* orthorhombic SGaWO6 (Pnnm, orthorhombic): ML-r²SCAN+U equivalent Debye temperature for the first phonon frequency moment 841 K